Compound & Symmetry & Case & Method & Result \\
\hline
monoclinic mercury selenide (Hg7Se10) & C2 & (001) face & an ML model of the study of adsorption in HSE06+D4 (starting from r2SCAN+rVV10's structures) & energy of adsorption of CO from the D4-corrected HSE06 hybrid functional -0.2 eV \\
orthorhombic copper ruthenium oxide (Cu2Ru2O5) & Pna21 & (110) face & ML-r2SCAN & r²SCAN adsorption energy of H -0.9 eV \\
MoOsRhPt & P2/m & (001) surface & ML-RPBE & RPBE ΔE_ads(*N) -0.2 eV \\
Ni3Tl2 & P63/mmc & (10-10) surface & ML-r2SCAN & r²SCAN adsorption energy of H -0.6 eV \\
tetragonal HfCu2Pb2 intermetallic & I4/mmm & (105) face & ML-BEEF-vdW, on RPBE's structures & CO adsorption energy (BEEF-vdW) -1.2 eV \\
cubic OsRh3 intermetallic & Fm-3m & (110) face & an ML model of the study of adsorption in HSE06 (starting from r2SCAN+rVV10's structures) & adsorption energy E_ads of CO calculated with the HSE06 hybrid functional -2.2 eV \\
triclinic nickel barium cobalt oxide (Ni3Ba5CoO9) & P-1 & (40-1) face & an ML model of the study of adsorption in HSE06+D4 (starting from r2SCAN's structures) & energy of adsorption of OH from the D4-corrected HSE06 hybrid functional -0.1 eV \\
tetragonal CaAgBi2 intermetallic & P4/nmm & (113) face & ML-RPBE & RPBE ΔE_ads(*H) 0.3 eV \\
Au3Ca & Cmmm & (201) surface & ML-r2SCAN & r²SCAN adsorption energy of F -1.5 eV \\
NiGa3 & P63/mmc & (10-10) surface & an ML model of the study of adsorption in HSE06+D4 (starting from r2SCAN's structures) & energy of adsorption of CO from the D4-corrected HSE06 hybrid functional -0.7 eV \\
rhombohedral aluminum sulfide (Al5S3) & R-3m & (0001) face & ML-RPBE & RPBE ΔE_ads(*H) 0.2 eV \\
orthorhombic Si2BC & Cmcm & (010) face & ML-r2SCAN & E_ads of OOH (r2SCAN) 2.6 eV \\
monoclinic Ag2BeGeTeS3 & Cm & (010) face & an ML model of the study of adsorption in HSE06+D4 (starting from r2SCAN's structures) & energy of adsorption of CO from the D4-corrected HSE06 hybrid functional -0.6 eV \\
cubic gallium zirconium nitride (GaZr3N4) & Pm-3m & (100) face & ML-r2SCAN & r²SCAN adsorption energy of H -0.5 eV \\
trigonal vanadium molybdenum nitride (V6Mo13N20) & P-31m & (0001) face & ML-RPBE & RPBE ΔE_ads(*N) 0.2 eV \\
BaIn2Ge6As2 & P-3m1 & (01-11) surface & ML-r2SCAN & E_ads of CH3 (r2SCAN) 0.3 eV \\
CuAg5 & Cmmm & (131) surface & ML-r2SCAN & E_ads of NH3 (r2SCAN) -0.5 eV \\
Y4AgSe3 & R-3m & (11-20) surface & ML-RPBE & RPBE ΔE_ads(*H) -0.5 eV \\
cubic zirconium nickel tin boride (ZrNi20Sn2B6) & Fm-3m & (111) face & an ML model of the study of adsorption in HSE06 (starting from r2SCAN's structures) & sulfur adsorption energy calculated with the HSE06 hybrid functional -2.1 eV \\
monoclinic CsNaInBO4 & P2/c & (121) face & an ML model of the study of adsorption in HSE06 (starting from r2SCAN's structures) & adsorption energy E_ads of CO calculated with the HSE06 hybrid functional -0.4 eV \\
tetragonal radium tantalum oxide (RaTa7O9) & P4/mmm & (101) face & ML-RPBE & RPBE ΔE_ads(*N) -2.3 eV \\
orthorhombic ZnAl2GeSe6 & Fdd2 & (111) face & an ML model of the study of adsorption in HSE06 (starting from r2SCAN+rVV10's structures) & oxygen adsorption energy calculated with the HSE06 hybrid functional 0.9 eV \\
monoclinic iron cobalt selenide (Fe2CoSe4) & C2/m & (110) face & ML-BEEF-vdW, on RPBE's structures & CO adsorption energy (BEEF-vdW) -0.6 eV \\
tetragonal erbium silver arsenide (ErAgAs2) & P4/nmm & (101) face & ML-r2SCAN & r²SCAN adsorption energy of Cl -1.9 eV \\
orthorhombic GdNiGa intermetallic & Pnma & (101) face & ML-RPBE & RPBE ΔE_ads(*H) -0.6 eV \\
monoclinic disodium tungstate & C2 & (100) face & ML-r2SCAN & E_ads of CO (r2SCAN) -0.4 eV \\
trigonal niobium phosphide & P321 & (10-10) face & ML-RPBE & RPBE ΔE_ads(*N) -0.9 eV \\
tetragonal Mg2ZrRh intermetallic & I4/mmm & (116) face & ML-BEEF-vdW, on RPBE's structures & CO adsorption energy (BEEF-vdW) -1.9 eV \\
orthorhombic strontium tin antimonide (SrSn3Sb4) & Pnma & (011) face & ML-r2SCAN & E_ads of CO (r2SCAN) -0.4 eV \\
Nb7Ag6Pd6Hg2Sn7 & P-4m2 & (101) surface & an ML model of the study of adsorption in HSE06+D4 (starting from r2SCAN's structures) & energy of adsorption of OH from the D4-corrected HSE06 hybrid functional -1.5 eV \\
tetragonal terbium palladium antimonide (TbPd2Sb2) & I4/mmm & (103) face & an ML model of the study of adsorption in HSE06+D4 (starting from r2SCAN's structures) & HSE06+D4 adsorption energy of sulfur -1.3 eV \\
monoclinic Au8Al2Bi intermetallic & C2/m & (001) face & an ML model of the study of adsorption in HSE06 (starting from r2SCAN's structures) & adsorption energy E_ads of CO calculated with the HSE06 hybrid functional -0.2 eV \\